Estimated by a model fitted to DFT

| crystal | space group | case | theory | result |
|---|---|---|---|---|
| hexagonal GaN | - | P_N substitutional defect and a single Nb atom replacing Ga on neighbouring sites | estimated HSE06 | energy released by the reaction Nb_Ga(+2) + P_N(0) → Nb_Ga–P_N(+2) 0.14 eV |
| diamond-cubic Ge | Fd-3m | interstitial Fe next to interstitial H | estimated HSE06 | binding energy (positive if they attract) (Fe_i(+1) + H_i(-1) → Fe_i–H_i(0)) 1.2 eV |
| monoclinic HfO2 | P21/c | substitutional Sc on the Hf site with Mn occupying one Hf site as its nearest neighbour | ML-predicted HSE06 | binding energy (positive if they attract) (Fermi level at the conduction band's bottom) -0.54 eV |
| monoclinic ZrO2 | P21/c | Cu interstitial next to interstitial F | surrogate HSE06 | neutral complex dissociation energy 4.02 eV |
| cubic Y2O3 | Ia-3 | 1NN complex of Cl at a site normally held by O with a single Al atom replacing Y | ML-HSE06 | binding energy (positive if they attract) (Al_Y(0) + Cl_O(0) → Al_Y–Cl_O(0)) 1.28 eV |
| InGaZnO4 | P2/m | complex of the Ga_Zn substitutional defect and Al substituting for Ga at nearest-neighbour separation, an ordered alloy | ML-HSE06 | binding energy (positive if they attract) (Al_Ga(0) + Ga_Zn(+1) → Al_Ga–Ga_Zn(+1)) 0.02 eV |
| 4H-SiC | P63mc | Cl_C-Fe_i pair | estimated HSE06 | energy released by the reaction Cl_C(+2) + Fe_i(0) → Cl_C–Fe_i(+2) 0.58 eV |
| wurtzite BeO | P63mc | nearest-neighbor pair of the Be vacancy and a P_O substitution | ML-predicted HSE06 | energy released by the reaction P_O(0) + v_Be(-2) → P_O–v_Be(-2) 1.22 eV |
| bulk 2H-WS2 | - | extra F atom between lattice sites and the S vacancy side by side | surrogate HSE06 | pair binding energy for a Fermi level at the conduction band's bottom 0.37 eV |
| silicon | - | substitutional As on the Si site and a single Ca atom replacing Si side by side | ML-estimated HSE06 | charge-conserving binding energy for As_Si(+1) + Ca_Si(0) → As_Si–Ca_Si(+1) 0.88 eV |
| rock-salt MgO | - | vacancy left by a missing Mg atom immediately neighbouring Ca occupying one Mg site | ML-estimated HSE06 | association energy for Ca_Mg(0) + v_Mg(-1) → Ca_Mg–v_Mg(-1) 0.41 eV |
| 2H-AlN | - | As_N-Te_N complex | surrogate HSE06 | binding energy (positive if they attract) (As_N(+1) + Te_N(+1) → As_N–Te_N(+2)) 0.1 eV |
| quartz (SiO2) | P3221 | As at a Si site paired with interstitial Cu | ML-HSE06 | binding energy (positive if they attract) (Fermi level at the valence band's top) -2.2 eV |
| cubic diamond (C) | - | Fe_i interstitial paired with a H_i interstitial | ML-predicted HSE06 | binding energy (positive if they attract) (Fermi level at the conduction band's bottom) 1.06 eV |
| beta-Si3N4 | - | Ta replacing a Si atom next to an extra, interstitial O atom | surrogate HSE06 | binding energy (Fermi level at the conduction band's bottom) -0.3 eV |
| α-Al2O3 | R-3c | nearest-neighbour configuration of interstitial C and one Fe atom in place of a host Al atom | ML-estimated HSE06 | binding energy (positive if they attract) (Fe_Al(-2) + C_i(-2) → Fe_Al–C_i(-4)) -0.26 eV |
| HfZrO4 | Pc | extra Co atom between lattice sites immediately neighbouring one K atom in place of a host Hf atom, an ordered alloy | surrogate HSE06 | binding energy, neutral complex from neutral partners 5.92 eV |
| zinc-blende AlAs | F-43m | complex of substitutional Ga on the As site and one N atom in place of a host As atom at nearest-neighbour separation | estimated HSE06 | charge-neutral pair binding energy 0.36 eV |
| β-Ga2O3 | - | Cd at a Ga site next to F replacing an O atom | estimated HSE06 | neutral binding energy 4.08 eV |
| hafnon, HfSiO4 | - | Cl on O's site next to Ga on Hf's site | ML-predicted HSE06 | binding energy (positive if they attract) (Cl_O(+1) + Ga_Hf(+1) → Cl_O–Ga_Hf(+2)) 1.13 eV |
| bixbyite In2O3 | - | one H atom in an interstitial position with the Ca_In substitutional defect as its nearest neighbour | surrogate HSE06 | binding energy with pair and constituents neutral 2.73 eV |
| ZnTe | F-43m | sulfur in place of one tellurium atom beside substitutional chlorine on the tellurium sublattice | estimated HSE06 | energy lowering upon pairing, Cl_Te(-1) + S_Te(0) → Cl_Te–S_Te(-1) 0.24 eV |
| Si2N2O | Cmc21 | interstitial F paired with the K interstitial at nearest-neighbour distance | surrogate HSE06 | complex binding energy for total charge -2 1.53 eV |
| alpha-quartz GeO2 | P3121 | Sr atom occupying a Ge site next to an O vacancy | ML-HSE06 | neutral binding energy 4.59 eV |
| ZB InP | - | substitutional F on the P sublattice next to substitutional Se on the P sublattice | ML-estimated HSE06 | binding energy (positive if they attract) (F_P(+2) + Se_P(+1) → F_P–Se_P(+3)) -0.42 eV |
| CuAu-I ordered InGaAs2 | - | Li_Ga-Zn_Ga complex, an ordered alloy | ML-predicted HSE06 | equilibrium binding energy at the conduction band's bottom -0.61 eV |
| BN | F-43m | Si_B substitutional defect next to Ge substituting for B | ML-estimated HSE06 | energy released by the reaction Ge_B(+1) + Si_B(+1) → Ge_B–Si_B(+2) -0.87 eV |
| 2H-MoS2 | P63/mmc | nearest-neighbour configuration of P substituting for S and Sn occupying one Mo site | ML-estimated HSE06 | binding energy (positive if they attract) (P_S(-1) + Sn_Mo(-2) → P_S–Sn_Mo(-3)) -0.88 eV |
| α-SnO | P4/nmm | extra Cl atom between lattice sites immediately neighbouring a single Si atom replacing O | ML-HSE06 | stabilization energy of the pair in Si_O(+4) + Cl_i(-1) → Si_O–Cl_i(+3) 1.55 eV |
| zinc-blende GaP | F-43m | copper on the gallium site paired with lanthanum substituting for gallium | surrogate HSE06 | energy lowering upon pairing, Cu_Ga(-1) + La_Ga(0) → Cu_Ga–La_Ga(-1) 0.23 eV |
| wurtzite ZnO | P63mc | La substituting for Zn immediately neighbouring the Cl_O substitutional defect | estimated HSE06 | defect-pair binding energy for Cl_O(+1) + La_Zn(+1) → Cl_O–La_Zn(+2) -0.58 eV |